According to ML-r2SCAN+rVV10, silicon tantalum oxide glass (Ta/(Si+Ta) = 0.38) (remark: a learned potential made the glass) has a formation energy of -2.98 eV/atom.
According to ML-r2SCAN+rVV10, amorphous Co93Si7 at 3.146 g/cm³ (remark: a learned potential made the glass) has a formation energy of 0.30 eV/atom.
According to ML-r2SCAN+rVV10, amorphous Ge58Ti18C17La7 oxide (remark: a learned potential made the glass) has a formation energy of -2.21 eV/atom.
According to ML-r2SCAN+rVV10, a-Te0.4Sn0.33Ge0.27 (remark: a learned potential made the glass) has a formation energy of 0.01 eV/atom.
At the ML-r2SCAN+rVV10 level, a-Zr0.43Ta0.37La0.2O2.08 (remark: a learned potential made the glass) shows a formation energy of -3.48 eV/atom.
At the ML-r²SCAN level, amorphous Fe0.67Ta0.18Ge0.15 alloy (remark: a learned potential made the glass) shows a formation energy of 0.06 eV/atom.
According to ML-r2SCAN+rVV10, amorphous As42Cu26Se32 (remark: a learned potential made the glass) has a formation energy of -0.02 eV/atom.
At the ML-r2SCAN+rVV10 level, amorphous Zr63Nb37 oxide (remark: a learned potential made the glass) shows a formation energy of -3.34 eV/atom.
According to ML-r2SCAN+rVV10, amorphous zirconium silicon aluminum strontium oxynitride (Si/(Zr+Si+Al+Sr) = 0.35, Al/(Zr+Si+Al+Sr) = 0.16, Sr/(Zr+Si+Al+Sr) = 0.11, N/(N+O) = 0.47) (remark: a learned potential made the glass) has a formation energy of -2.37 eV/atom.
At the ML-r2SCAN+rVV10 level, zirconium titanium aluminum oxide glass (Zr0.89Ti0.08Al0.03O1.985) (remark: a learned potential made the glass) shows a formation energy of -3.63 eV/atom.
At the ML-r2SCAN+rVV10 level, amorphous Si42Zr38N14Al6 oxide (remark: a learned potential made the glass) shows a formation energy of -3.09 eV/atom.
According to ML-r2SCAN+rVV10, a-Si0.78B0.18P0.04O1.93 (remark: a learned potential made the glass) has a formation energy of -2.87 eV/atom.
According to ML-r2SCAN+rVV10, (SnO₂)₀.₈₆₂(In₂O₃)₀.₁₀₅(SiO₂)₀.₀₃₃ glass (remark: a learned potential made the glass) has a formation energy of -1.78 eV/atom.
According to ML-r2SCAN+rVV10, amorphous Hf63Al20Mg17 oxide (remark: a learned potential made the glass) has a formation energy of -3.54 eV/atom.
According to ML-r2SCAN+rVV10, amorphous N77Li23 oxynitride with 67% N (remark: a learned potential made the glass) has a formation energy of -0.86 eV/atom.
According to ML-r2SCAN+rVV10, amorphous silicon boron oxynitride (B/(Si+B) = 0.36, N/(N+O) = 0.58) (remark: a learned potential made the glass) has a formation energy of -1.67 eV/atom.
At the ML-r2SCAN+rVV10 level, amorphous In61Si26Sn13 oxide (remark: a learned potential made the glass) shows a formation energy of -2.11 eV/atom.
According to ML-r2SCAN+rVV10, a-Ta0.9Te0.1O2.45 (remark: a learned potential made the glass) has a formation energy of -2.85 eV/atom.
At the ML-r2SCAN+rVV10 level, amorphous Ta96Zr4 oxide (remark: a learned potential made the glass) shows a formation energy of -3.05 eV/atom.
According to ML-r2SCAN+rVV10, amorphous Pd63La37 oxide (remark: a learned potential made the glass) has a formation energy of -1.97 eV/atom.
According to ML-r2SCAN+rVV10, amorphous Si88Sn12 oxide (remark: a learned potential made the glass) has a formation energy of -2.78 eV/atom.
According to ML-r2SCAN+rVV10, amorphous silicon-boron-nitrogen-hydrogen (29 at.% Si, 21 at.% B, 15 at.% N and 35 at.% H, ρ = 2.607 g/cm³) (remark: a learned potential made the glass) has a formation energy of -0.06 eV/atom.
According to ML-r2SCAN+rVV10, amorphous Sb51Hf49 oxide (remark: a learned potential made the glass) has a formation energy of -2.52 eV/atom.
At the ML-r²SCAN level, amorphous Al71H29 (remark: a learned potential made the glass) shows a formation energy of -0.08 eV/atom.
According to ML-r2SCAN+rVV10, a-Se0.56As0.33Sb0.11 (remark: a learned potential made the glass) has a formation energy of -0.06 eV/atom.
According to ML-r2SCAN+rVV10, amorphous zirconium silicon calcium oxynitride (Si/(Zr+Si+Ca) = 0.27, Ca/(Zr+Si+Ca) = 0.23, N/(N+O) = 0.4) (remark: a learned potential made the glass) has a formation energy of -2.61 eV/atom.
According to ML-r2SCAN+rVV10, a-Te0.4Sb0.38S0.22 (remark: a learned potential made the glass) has a formation energy of -0.08 eV/atom.
According to ML-r2SCAN+rVV10, amorphous La82Mo18 oxynitride with 50% N (remark: a learned potential made the glass) has a formation energy of -2.45 eV/atom.
According to ML-r2SCAN+rVV10, a-B0.68W0.32O1.98 (remark: a learned potential made the glass) has a formation energy of -2.35 eV/atom.
According to ML-r2SCAN+rVV10, amorphous Ge33Si30Ga14Te23 (remark: a learned potential made the glass) has a formation energy of 0.08 eV/atom.
According to ML-r2SCAN+rVV10, amorphous Al33In31Zr26Zn10 oxide (remark: a learned potential made the glass) has a formation energy of -2.77 eV/atom.
According to ML-r2SCAN+rVV10, amorphous tin boron lanthanum oxynitride (B/(Sn+B+La) = 0.2, La/(Sn+B+La) = 0.19, N/(N+O) = 0.42) (remark: a learned potential made the glass) has a formation energy of -1.56 eV/atom.